- amorphous Mo78Hf22 oxide: ML-r2SCAN+rVV10 (remark: a learned potential made the glass) density 5.3 g/cm³
- La₅₈Ti₄₂ amorphous alloy: ML-r²SCAN (remark: a learned potential made the glass) density 5.8 g/cm³
- amorphous B₂O₃/Lu₂O₃-doped HfO₂ (3.7 mol% B₂O₃ and 3.2 mol% Lu₂O₃): ML-r2SCAN+rVV10 (remark: a learned potential made the glass) density 9.1 g/cm³
- a-Bi₂O₃-Nb₂O₅-PbO-La₂O₃ (molar ratio 63.2:21.7:11.3:3.8): ML-r2SCAN+rVV10 (remark: a learned potential made the glass) density 7.5 g/cm³
- amorphous Nb₂O₅-doped SiO₂ (8.1 mol% Nb₂O₅): ML-r2SCAN+rVV10 (remark: a learned potential made the glass) density 2.5 g/cm³
- Zr₈₆Nb₈P₆ amorphous alloy: ML-r²SCAN (remark: a learned potential made the glass) density 6.6 g/cm³
- a-In₂O₃-Al₂O₃-ZnO-SnO₂ (molar ratio 26.5:20.6:36.8:16.2): ML-r2SCAN+rVV10 (remark: a learned potential made the glass) density 5.6 g/cm³
- a-TiO₂-HfO₂-Al₂O₃ (molar ratio 60.7:27:12.4): ML-r2SCAN+rVV10 (remark: a learned potential made the glass) density 5.3 g/cm³
- a-La₂O₃-Nb₂O₅ (molar ratio 65:35): ML-r2SCAN+rVV10 (remark: a learned potential made the glass) density 5.8 g/cm³
- amorphous Ca81P14Si5: ML-r²SCAN (remark: a learned potential made the glass) density 2.0 g/cm³
- a-Al₂O₃-HfO₂-La₂O₃ (molar ratio 44.8:40:15.2): ML-r2SCAN+rVV10 (remark: a learned potential made the glass) density 5.7 g/cm³
- a-La₂O₃-SiO₂-HfO₂-BaO (molar ratio 37.9:20.7:20.7:20.7): ML-r2SCAN+rVV10 (remark: a learned potential made the glass) density 6.1 g/cm³
- a-Zr₀.₈₆Si₀.₁₄O₁.₃₈N₀.₄₁: ML-r2SCAN+rVV10 (remark: a learned potential made the glass) density 5.2 g/cm³
- amorphous SnO₂-doped ZrO₂ (15 mol% SnO₂): ML-r2SCAN+rVV10 (remark: a learned potential made the glass) density 5.7 g/cm³
- a-Ba₀.₄₉Hf₀.₄₈B₀.₀₃ON₀.₃₃: ML-r2SCAN+rVV10 (remark: a learned potential made the glass) density 6.9 g/cm³
- a-Si₀.₈La₀.₂O₀.₅₂N₀.₉₂: ML-r2SCAN+rVV10 (remark: a learned potential made the glass) density 3.8 g/cm³
- amorphous Sb6In7Te83Se4: ML-r2SCAN+rVV10 (remark: a learned potential made the glass) density 5.8 g/cm³
- a-HfO₂-La₂O₃-ZrO₂ (molar ratio 55.8:21.2:23): ML-r2SCAN+rVV10 (remark: a learned potential made the glass) density 7.5 g/cm³
- a-GeO₂-Y₂O₃-HfO₂-La₂O₃ (molar ratio 58.9:15.3:18.4:7.4): ML-r2SCAN+rVV10 (remark: a learned potential made the glass) density 5.6 g/cm³
- amorphous Ni70W20Al10: ML-r²SCAN (remark: a learned potential made the glass) density 11.3 g/cm³
- a-S₄₉Ge₃₄Te₁₇: ML-r2SCAN+rVV10 (remark: a learned potential made the glass) density 3.5 g/cm³
- amorphous SiO₂-doped Nb₂O₅ (16.5 mol% SiO₂): ML-r2SCAN+rVV10 (remark: a learned potential made the glass) density 3.9 g/cm³
- a-Se₈₂Ge₁₁Si₇: ML-r2SCAN+rVV10 (remark: a learned potential made the glass) density 4.0 g/cm³
- a-SiO₂-SnO₂-P₂O₅ (molar ratio 71.9:24:4.2): ML-r2SCAN+rVV10 (remark: a learned potential made the glass) density 3.1 g/cm³
- a-Se₃₉As₃₈Ge₂₃: ML-r2SCAN+rVV10 (remark: a learned potential made the glass) density 4.5 g/cm³
- amorphous Mo61Ni12Al27: ML-r²SCAN (remark: a learned potential made the glass) density 8.1 g/cm³
- amorphous P62Hf23B15 oxide: ML-r2SCAN+rVV10 (remark: a learned potential made the glass) density 3.7 g/cm³
- amorphous ZrO₂/TeO₂-doped HfO₂ (4 mol% ZrO₂ and 3 mol% TeO₂): ML-r2SCAN+rVV10 (remark: a learned potential made the glass) density 9.2 g/cm³
- a-Al₂O₃-B₂O₃-SiO₂ (molar ratio 37.9:23.4:38.7): ML-r2SCAN+rVV10 (remark: a learned potential made the glass) density 2.5 g/cm³
- a-B₂O₃-SiO₂-P₂O₅ (molar ratio 47.7:48.5:3.8): ML-r2SCAN+rVV10 (remark: a learned potential made the glass) density 2.0 g/cm³
- Fe₇₈B₁₇Si₅ amorphous alloy: ML-r²SCAN (remark: a learned potential made the glass) density 7.2 g/cm³
- a-Al₂O₃-Bi₂O₃-Ta₂O₅ (molar ratio 67:25:8): ML-r2SCAN+rVV10 (remark: a learned potential made the glass) density 5.5 g/cm³